Estimates from a network trained on simulations for possibly hypothetical materials

Q: What does ML-r²SCAN+rVV10 give for amorphous Zr41Al33La26 oxide (remark: a learned potential made the glass)?
A: The formation energy per atom is -3.57 eV per atom.

Task: estimate the ML-r²SCAN+rVV10 result for a-W$_{0.78}$P$_{0.22}$O$_x$ (remark: a learned potential made the glass).
Answer: formation energy per atom -2.20 eV per atom

Task: estimate the ML-r²SCAN+rVV10 result for a-Ga$_{0.53}$Ti$_{0.27}$Mg$_{0.2}$O$_{1.53}$ (remark: a learned potential made the glass).
Answer: formation energy per atom -2.57 eV per atom

Q: What does ML-r²SCAN+rVV10 give for amorphous In21Ga12Se67 (remark: a learned potential made the glass)?
A: The formation energy per atom is -0.46 eV per atom.

Q: What does ML-r²SCAN+rVV10 give for a-Ga$_{0.61}$Mg$_{0.16}$In$_{0.12}$Zn$_{0.11}$O$_{1.36}$ (remark: a learned potential made the glass)?
A: The formation energy per atom is -2.06 eV per atom.

Q: What does ML-r2SCAN meta-GGA give for Ni$_{0.62}$Ti$_{0.23}$Zr$_{0.15}$ amorphous alloy (remark: a learned potential made the glass)?
A: The formation energy per atom is -0.31 eV per atom.

Task: estimate the ML-r²SCAN+rVV10 result for amorphous silicon barium oxynitride (Si$_{0.69}$Ba$_{0.31}$O$_{0.52}$N$_{0.78}$) (remark: a learned potential made the glass).
Answer: formation energy per atom -1.94 eV per atom

Q: What does ML-r²SCAN+rVV10 give for amorphous Si94La6 oxynitride with 16% N (remark: a learned potential made the glass)?
A: The formation energy per atom is -2.65 eV per atom.

Q: What does ML-r2SCAN meta-GGA give for Fe$_{0.67}$B$_{0.27}$Y$_{0.06}$ amorphous alloy (remark: a learned potential made the glass)?
A: The formation energy per atom is -0.01 eV per atom.

Q: What does ML-r²SCAN+rVV10 give for amorphous Zr47Al28S25 oxynitride with 29% N (remark: a learned potential made the glass)?
A: The formation energy per atom is -2.62 eV per atom.

Task: estimate the ML-r2SCAN meta-GGA result for a-W$_{0.56}$B$_{0.35}$N$_{0.09}$ (remark: a learned potential made the glass).
Answer: formation energy per atom 0.02 eV per atom

Task: estimate the ML-r²SCAN+rVV10 result for a-Ta$_{0.48}$Ti$_{0.27}$Al$_{0.25}$O$_{2.12}$ (remark: a learned potential made the glass).
Answer: formation energy per atom -3.13 eV per atom

Q: What does ML-r²SCAN+rVV10 give for amorphous lanthanum hafnium oxynitride (La$_{0.96}$Hf$_{0.04}$O$_{1.409}$N$_{0.074}$) (remark: a learned potential made the glass)?
A: The formation energy per atom is -3.53 eV per atom.

Task: estimate the ML-r2SCAN meta-GGA result for Co$_{0.71}$B$_{0.16}$Fe$_{0.13}$ amorphous alloy (remark: a learned potential made the glass).
Answer: formation energy per atom 0.04 eV per atom

Task: estimate the ML-r²SCAN+rVV10 result for a-Hf$_{0.85}$Al$_{0.09}$Si$_{0.06}$O$_x$ (remark: a learned potential made the glass).
Answer: formation energy per atom -3.64 eV per atom

Q: What does ML-r²SCAN+rVV10 give for a-In$_{0.47}$Mg$_{0.43}$Zr$_{0.06}$Ga$_{0.04}$O$_{1.32}$ (remark: a learned potential made the glass)?
A: The formation energy per atom is -2.32 eV per atom.